Surrogate-model predictions

Fm-3m Cu(111) with a Pm-3m PaIr<sub>3</sub>(111) overlayer by estimated r2SCAN+rVV10 => work of separation 3.6 J/m^2
Fm-3m Cu(110) with an I4/mmm MoSi<sub>2</sub>(101) overlayer by estimated r2SCAN+rVV10 => work of separation 3.3 J/m^2
Fm-3m AgBr(100) with a Fm-3m TaC(100) overlayer by estimated r2SCAN+rVV10 (remark: this method failed a lab check: work of separation) => work of separation 0.8 J/m^2
I4/mcm Cr5B3(001) on Pm-3m Pd3Sn(100) by estimated r2SCAN+rVV10 => work of separation 4.8 J/m^2
Fd-3m HfW2(100) on Pm-3m PdCu3(110) by estimated r2SCAN+rVV10 => work of separation 4.5 J/m^2
Pm-3m HoTl(110) on P-4m2 AlInAs2(100) [zincblende (110)] by estimated r2SCAN+rVV10 (remark: this method failed a lab check: work of separation) => work of separation 1.5 J/m^2
P6/mmm YSi<sub>2</sub>(11-20) with an I4<sub>1</sub>md NbAs(101) overlayer by estimated r2SCAN+rVV10 => work of separation 2 J/m^2
P4/mmm BaNb<sub>4</sub>O<sub>6</sub>(001) with an I4/mmm TiAl<sub>3</sub>(001) overlayer by estimated r2SCAN+rVV10 => work of separation 2 J/m^2